compound	symmetry	method	formation energy [eV/atom]
MnCo4Au4	Pmm2	ML-DFT (r2SCAN)	0.0
HfTiO4	P2/c	ML-r²SCAN+rVV10	-3.6
PbNiSi2O6	C2/c	ML-r²SCAN+U	-2.4
Na3TlW2S8	Pc	ML-HSE06+D3	-0.8
Zr6TiSnGe8O24	Pm	ML-DFT (r2SCAN)	-2.5
Sr2ScTe2As	R3c	ML-r²SCAN+rVV10	-1.7
YGa3Fe4Co11	P3m1	ML-DFT (r2SCAN)	-0.1
Mg6Sc9ZnNiAu3	Cm	ML-DFT (r2SCAN)	-0.4